Estimates, from a fitted model

For each compound: ML-estimated ΔH_f [eV/atom]; ML-estimated room-temperature thermal conductivity [W/m·K]
BiS₀.₃₆Se₀.₆₄I = -0.38 0.58
BaO₆ = -0.81 1.08
Cs₄TaO₁₀ = -1.53 0.81
Os₂O₅ = -1.02 16.9
NbOs = -0.21 32.3
Cu₁₂As₄Te₁₃ = -0.11 1.32
KSbMoO₆ = -1.93 2.79
Pt(SeO₄)₂ = -0.62 6.9
La₃InO₆ = -3.29 3.36
Li₂Sm₂TiSn₂O₁₀ = -2.83 2.00
Cs₂KYCl₆ = -2.51 0.82
LuMgNbSiO₇ = -3.27 1.98
Bi₂Rh₄O₉ = -1.08 4.22
Cu₃Y = -0.21 30.1
Rh₁₆S₇ = -0.29 7.6
Y₅Pt₂ = -0.82 1.15
NaBrO₂F₂ = -1.10 1.05
O₃N = -0.03 3.27
Cs₂KCeCl₆ = -2.48 0.72
AlCsH₄ = -0.31 2.22
VGa₂ (space group P6/mmm, hexagonal) = -0.21 6.5
Ga₂Ge₂Se₇ = -0.53 1.53
AlO = -2.82 22.5
Fe2Si0.7Ru0.3O4 (space group Fd-3m) = -1.97 3.18
Rb2PdCl4 = -1.65 1.15
LiFe₃I₇ = -0.55 0.84
Y3Co5O12 = -2.36 7.7
Li₆Zr₆Re₂Ag₂O₂₃ = -2.70 1.87
Li₃LaN₂ = -0.84 3.02
Cs3Ho1.73Bi0.27Cl9 = -2.40 0.51
BCd₃ = 0.06 36.5
In(HO)₃ = -1.35 3.85